{"formula": "Mg2BN2Br", "sg": "P-6m2", "case": "Li on Br's site", "xc": "ML-r2SCAN with HSE06 band edges", "remark": "further charges may be stable", "acceptor level (0/−1) above Ev [eV]": 3.50}
{"formula": "Hf1 S2", "sg": "R-3m, #166", "case": "substitutional iron impurity at the hafnium site", "xc": "ML-HSE06 hybrid DFT", "remark": "further charges may be stable", "acceptor level (0/−1) above Ev [eV]": 0.28}
{"formula": "Ga1 Sb1", "sg": "P63mc, #186", "case": "substitutional manganese impurity at the gallium site", "xc": "ML-DD-RSH-CAM", "remark": "further charges may be stable", "acceptor level (0/−1) above Ev [eV]": 0.03}
{"formula": "Cd1 Te1", "sg": "F-43m, #216", "case": "substitutional rhodium impurity at the cadmium site", "xc": "ML-r2SCAN+rVV10 with HSE06 band edges", "remark": "further charges may be stable", "acceptor level (0/−1) above Ev [eV]": 1.13}
{"formula": "Pt2 Se3 Tl1", "sg": "P-3m1, #164", "case": "substitutional arsenic impurity at the selenium site", "xc": "ML-r2SCAN with HSE06 band edges", "remark": "further charges may be stable", "acceptor level (0/−1) above Ev [eV]": 0.21}
{"formula": "Ba1 O8 P2 Zn2", "sg": "P21/c, #14", "case": "substitutional nitrogen impurity at the oxygen site", "xc": "ML-r2SCAN with HSE06 band edges", "remark": "further charges may be stable", "acceptor level (0/−1) above Ev [eV]": 2.96}
{"formula": "Ga2 O5 Zr1", "sg": "P4/mmm, #123", "case": "substitutional nitrogen impurity at the oxygen site", "xc": "ML-HSE06 hybrid DFT", "remark": "further charges may be stable", "acceptor level (0/−1) above Ev [eV]": 1.51}
{"formula": "SrMgB2O5", "sg": "P21/c", "case": "Li on Sr's site", "xc": "ML-r2SCAN with HSE06 band edges", "remark": "further charges may be stable", "acceptor level (0/−1) above Ev [eV]": 1.82}